Surrogate-model predictions

At the surrogate r2SCAN meta-GGA level, Vac_Al-mediated Re_Al diffusion in corundum Al2O3 (space group No. 167) (triply negative) shows a migration barrier of 2.79 eV.
At the surrogate r2SCAN meta-GGA level, Hf migration by the vacancy mechanism in Si (space group Fd-3m) (diamond-cubic, on Si's site, paired with a vacancy of Si, charge -1) shows a migration barrier of 2.23 eV.
According to ML-predicted HSE06 hybrid DFT, the As–Nb complex (As_Hf–Nb_Hf) in baddeleyite-type HfO2 has a binding energy Eb for As_Hf^-3 + Nb_Hf^-1 -> (As_Hf-Nb_Hf)^-4 (energy cost of separating the pair) of -0.27 eV.
According to ML-HSE06 hybrid DFT, the C–Te complex (C_O–Te_O) in hexagonal La2O3 (space group No. 164) has a binding energy Eb for C_O^-1 + Te_O^0 -> (C_O-Te_O)^-1 (energy cost of separating the pair) of 0.79 eV.
According to ML-HSE06 hybrid DFT, migration of the C interstitial in β-Si3N4 (space group No. 176) (net charge 0) has a migration barrier of 1.14 eV.
According to ML-predicted HSE06 hybrid DFT, the Na–Se complex (Na_Si–Se_O) in α-quartz SiO2 (space group No. 154) has a binding energy Eb for neutral pair from neutral constituents (energy cost of separating the pair) of 4.94 eV.
At the ML-predicted HSE06 hybrid DFT level, migration of the As interstitial in monoclinic ZrO2 (space group No. 14) (triply positive) shows a migration barrier of 3.01 eV.
At the ML-HSE06 hybrid DFT level, Ni on Ga's site next to Zn on Ga's site in CuAu-I ordered InGaAs2 (space group P-4m2) (an ordered alloy) shows a binding energy Eb for Ni_Ga^-1 + Zn_Ga^-1 + h⁺ -> (Ni_Ga-Zn_Ga)^-1 (energy cost of separating the pair) of -0.09 eV.
At the ML-r2SCAN meta-GGA level, Vac_B-mediated C_B diffusion in zinc blende BAs (space group No. 216) (doubly negative) shows a migration barrier of 3.39 eV.
At the ML-HSE06 hybrid DFT level, the Hf–vacancy complex (Hf_In–Vac_O) in bixbyite In2O3 (space group No. 206) shows a binding energy Eb for n-type limit, EF = Ec (energy cost of separating the pair) of -0.56 eV.
At the ML-r2SCAN meta-GGA level, migration of the Pt interstitial in zircon-type HfSiO4 (space group No. 141) (singly positive) shows a migration barrier of 0.71 eV.
At the surrogate HSE06 hybrid DFT level, the N–Ni complex (N_O–Ni_i) in alpha-BeO shows a binding energy Eb for N_O^0 + Ni_i^+2 -> (N_O-Ni_i)^+2 (energy cost of separating the pair) of 0.72 eV.